Machine-learning estimates, not calculations

When the 1NN complex of Zn occupying one Sn site with Zr substituting for Sn in rutile SnO2 is calculated with ML-HSE06 (remark: shallow levels aren't counted), the transition level above valence band (0/-1) is 1 eV.
We ran estimated HSE06 on the K_i-N_i pair in monoclinic HfO2 (remark: shallow levels aren't counted) and found that its ε(+4/+3) − E_V is 0.86 eV.
When the S-on-Si substitution in the first coordination shell of the Al-on-Si substitution in zinc-blende SiGe (an ordered alloy) is calculated with ML-estimated HSE06 (remark: shallow levels aren't counted), the (0/-1) level measured from the valence band maximum is 0.97 eV.
We ran ML-predicted HSE06 on a nearest-neighbor pair of an extra, interstitial Ni atom and an extra, interstitial H atom in wurtzite AlN (remark: shallow levels aren't counted) and found that its +1/0 level relative to the VBM is 3.26 eV.
When the Li_In-Mn_In complex in bixbyite In2O3 (Ia-3) is calculated with estimated HSE06 (remark: shallow levels aren't counted), the ε(+1/0) above the valence band maximum is 0.65 eV.
We ran surrogate HSE06 on Be on the Ga sublattice immediately neighbouring Na at a site normally held by Ga in zinc-blende GaAs (F-43m) (remark: shallow levels aren't counted) and found that its energy of the 0/-1 transition above the valence band top is 0.13 eV.
When Mo on the Ga site beside a C_O substitution in beta-Ga2O3 (C2/m) is calculated with ML-estimated HSE06 (remark: shallow levels aren't counted), the ε(0/-1) above the valence band maximum is 3.49 eV.
When Li on W's site next to S on Se's site in bulk 2H-WSe2 is calculated with ML-predicted HSE06 (remark: shallow levels aren't counted), the location of ε(+1/0) above the valence band edge is 0 eV.
When silicon in place of one aluminum atom paired with a silicon atom occupying an aluminum site in corundum (Al2O3) is calculated with surrogate HSE06 (remark: shallow levels aren't counted), the energy of the +2/0 transition above the valence band top is 6.29 eV.
We ran ML-estimated HSE06 on Mo on Si's site next to O on N's site in Si2N2O (Cmc21) (remark: shallow levels aren't counted) and found that its transition level above valence band (-1/-2) is 5.88 eV.
When one Se atom in place of a host Ge atom and an interstitial Co atom side by side in diamond-cubic Ge is calculated with ML-predicted HSE06 (remark: shallow levels aren't counted), the transition level for +2/+1 relative to the VBM is 0.46 eV.
When N on the B sublattice adjacent to the Fe_B substitutional defect in h-BN (P63/mmc) is calculated with ML-predicted HSE06 (remark: shallow levels aren't counted), the energy of the -1/-2 transition above the valence band top is 5.18 eV.
When a nearest-neighbor pair of an O_S substitution and manganese on the tungsten site in 2H-WS2 (P63/mmc) is calculated with ML-estimated HSE06 (remark: shallow levels aren't counted), the ε(+1/0) above the valence band maximum is 0.3 eV.
We ran ML-HSE06 on lutetium in place of one yttrium atom next to an yttrium vacancy in bixbyite Y2O3 (remark: shallow levels aren't counted) and found that its transition level for 0/-3 relative to the VBM is 1.84 eV.
We ran ML-HSE06 on the nearest-neighbour pair of As on the O sublattice and one Mn atom in an interstitial position in HfZrO4 (Pc) (an ordered alloy) (remark: shallow levels aren't counted) and found that its ε(-1/-2) − E_V is 4.7 eV.
When the nearest-neighbour pair of the O interstitial and Te substituting for O in zircon, ZrSiO4 is calculated with ML-predicted HSE06 (remark: shallow levels aren't counted), the transition level above valence band (+4/+2) is 0.64 eV.